Compound & Symmetry & System & Functional & Result \\
\hline
AgFe$_{3}$Ga$_{2}$Al$_{6}$Zr$_{2}$(100) surface & Cmmm & - & an ML model of the study of adsorption in HSE06 (starting from r²SCAN's structures) & adsorption energy of F by HSE06 -1.66 eV \\
AlTmSmSi$_{3}$(102) surface & Amm2 & - & ML-RPBE & adsorption energy of N by RPBE -0.81 eV \\
MgCo$_{2}$Ho(001) surface & Pmma & - & an ML model of the study of adsorption in HSE06 (starting from r²SCAN's structures) & adsorption energy of OH by HSE06 -1.86 eV \\
Rh$_{4}$Ni$_{5}$In$_{13}$(100) surface & Immm & - & ML-RPBE & adsorption energy of H by RPBE -0.26 eV \\
SrAg2Al & Pnma & (101) surface & ML-BEEF-vdW, on RPBE's structures & adsorption energy of CO by BEEF-vdW -0.88 eV \\
SnAgYb(21-31) surface & P-6m2 & - & ML-RPBE & adsorption energy of H by RPBE -0.34 eV \\
ZrNbCN & P63mc & (21-30) surface & ML-BEEF-vdW, on RPBE's structures & adsorption energy of H by BEEF-vdW -0.73 eV \\
Au$_{2}$RhNiLa$_{4}$(113) surface & P4/mmm & - & an ML model of the study of adsorption in HSE06 (starting from r²SCAN's structures) & adsorption energy of COOH by HSE06 -2.16 eV \\
MnTi$_{2}$Sb$_{3}$(110) surface & P-4m2 & - & an ML model of the study of adsorption in HSE06 (starting from r²SCAN's structures) & adsorption energy of O by HSE06 -1.28 eV \\
AlZr$_{3}$O(110) surface & Pm-3m & - & an ML model of the study of adsorption in HSE06 (starting from r²SCAN's structures) & adsorption energy of H2O by HSE06 -1.00 eV \\
YLaPTe(01-12) surface & R3m & - & ML-r²SCAN & adsorption energy of O by r2SCAN -1.79 eV \\
TiSe & P4/nmm & (112) surface & ML-BEEF-vdW, on RPBE's structures & adsorption energy of O by BEEF-vdW -1.97 eV \\
Ru$_{2}$Cu$_{3}$ZnY$_{6}$(001) surface & P4/mmm & - & ML-r²SCAN & adsorption energy of OH by r2SCAN -2.14 eV \\
SnAl$_{2}$Te(110) surface & I-42d & - & ML-r²SCAN & adsorption energy of H2O by r2SCAN -0.92 eV \\
LaCuO2 & P63/mmc & (10-10) surface & an ML model of the study of adsorption in HSE06+D4 (starting from r²SCAN's structures) & adsorption energy of H by HSE06+D4 0.78 eV \\
C24H18CuN8O2 & P-1 & (120) surface & an ML model of the study of adsorption in HSE06+D4 (starting from r²SCAN's structures) & adsorption energy of S by HSE06+D4 0.35 eV \\